These calculated values have been blurred a little, so none is exact

4H-SiC (P63mc), V_C defect next to Ge substituting for Si by approximate HSE06 -> pair binding energy for a Fermi level at mid-gap 1.13 eV
diamond cubic Si (Fd-3m), single C atom replacing Si next to one Ni atom in an interstitial position by approximate HSE06 -> binding energy for E_F pinned at the conduction band's bottom 0.16 eV
zinc-blende GaAs, Si_As substitutional defect adjacent to one Be atom in place of a host Ga atom by approximate HSE06 -> binding energy (positive if they attract) (Be_Ga(-1) + Si_As(-1) + 2 h⁺ → Be_Ga–Si_As(0)) -0.23 eV
monoclinic HfO2, Nb-on-Hf substitution immediately neighbouring the F interstitial by approximate HSE06 (remark: Nb_Hf–F_i can rearrange into a lower defect; F_i can rearrange into a lower defect) -> binding energy for Nb_Hf(0) + F_i(-1) → Nb_Hf–F_i(-1) 0.39 eV
wurtzite GaN, single Mn atom replacing Ga with an extra F atom between lattice sites as its nearest neighbour by approximate HSE06 (remark: Mn_Ga–F_i can rearrange into a lower defect) -> thermodynamic charge transition level (+2/+1) from the valence band -0.4 eV
β-Ga2O3 (C2/m), 1NN complex of the N-on-O substitution with Li at a site normally held by Ga by approximate HSE06 -> ε(0/-2) referenced to the valence band edge 3.1 eV
β-Si3N4, hydrogen interstitial next to an extra, interstitial hydrogen atom by approximate HSE06 -> fixed-charge binding energy for H_i(-1) + H_i(+1) → H_i–H_i(0) 2.96 eV
monoclinic ZrO2 (P21/c), Ge on Zr's site next to Sc on Zr's site by approximate HSE06 -> -1/-3 level below the conduction band minimum 0.98 eV
BN (F-43m), migration of interstitial Zn, zinc-blende, charge 0 by approximate r2SCAN (remark: At the highest saddle the closed shell isn't the lowest electronic state) -> migration enthalpy (in all three dimensions) 4.69 eV
low quartz (SiO2), Ga on Si's site next to S on O's site by approximate HSE06 -> 0/-1 level below the conduction band minimum 4.7 eV
anatase TiO2, interstitially diffusing Co in charge state +3, unpaired electrons: 2 by approximate r2SCAN -> migration barrier (in all three dimensions) 0.98 eV
α-Al2O3 (R-3c), Hf_Al-Mg_Al complex by approximate HSE06 -> transition level below conduction band (0/-1) 0.75 eV